ML-r²SCAN with HSE06 band edges predicts that a hydrogen interstitial (Hᵢ) in CaAl₂O₄-II (in the growth that favours it most) (remark: further charges may be stable) has a charge-state 0 formation energy (EF at the VB maximum) of 3.12 eV.
ML-r²SCAN+rVV10 with HSE06 band edges gives bromine at the sulfur position (Br_S) in Nb2 P1 S10 (space group P2₁2₁2, no. 18) (in the growth that favours it most) (remark: further charges may be stable) a charge-state 0 formation energy (EF at the VB maximum) of 1.84 eV.
ML-r²SCAN with HSE06 band edges gives Zn on Bi's site in Ba2BiSbO6 (space group R-3) (in the growth that favours it most) (remark: further charges may be stable) a charge-state 0 formation energy (EF at the VB maximum) of 1.21 eV.
ML-r²SCAN with HSE06 band edges gives magnesium at the copper position (Mg_Cu) in ordered CuIn₀.₅Al₀.₅S₂ (space group I4̄2m, no. 121) (in the growth that favours it most) (remark: further charges may be stable) a charge-state 0 formation energy (EF at the VB maximum) of 1.20 eV.
ML-r²SCAN with HSE06 band edges predicts that Cu on Li's site in RbLiPbS2 (space group C2/m) (in the growth that favours it most) (remark: further charges may be stable) has a charge-state 0 formation energy (EF at the VB maximum) of 0.21 eV.
ML-r²SCAN with HSE06 band edges predicts that a cadmium-site vacancy (V_Cd) in ordered CdSiSb₀.₅As₁.₅ (space group C2, no. 5) (in the growth that favours it most) (remark: further charges may be stable) has a charge-state 0 formation energy (EF at the VB maximum) of 2.17 eV.
ML-r²SCAN with HSE06 band edges gives fluorine at the oxygen position (F_O) in stillwellite-type BaBPO₅ (in the growth that favours it most) (remark: further charges may be stable) a charge-state 0 formation energy (EF at the VB maximum) of 2.53 eV.
ML-r²SCAN with HSE06 band edges predicts that interstitial O in YHo3O6 (space group Ia-3) (in the growth that favours it most) (remark: further charges may be stable) has a charge-state 0 formation energy (EF at the VB maximum) of 2.10 eV.
ML-r²SCAN with HSE06 band edges gives interstitial Rh in LaRhO3 (space group Pnma) (in the growth that favours it most) (remark: further charges may be stable) a charge-state 0 formation energy (EF at the VB maximum) of 5.66 eV.
ML-r²SCAN+rVV10 with HSE06 band edges gives Gd on Zr's site in ZrSe2 (space group P-3m1) (in the growth that favours it most) (remark: further charges may be stable) a charge-state 0 formation energy (EF at the VB maximum) of 0.99 eV.
ML-r²SCAN+rVV10 with HSE06 band edges predicts that interstitial H in Rb2Te3 (space group Cmc21) (in the growth that favours it most) (remark: further charges may be stable) has a charge-state 0 formation energy (EF at the VB maximum) of 1.50 eV.
ML-r²SCAN with HSE06 band edges predicts that arsenic at the germanium position (As_Ge) in Ge1 O2 (space group C2/c, no. 15) (in the growth that favours it most) (remark: further charges may be stable) has a charge-state 0 formation energy (EF at the VB maximum) of 1.40 eV.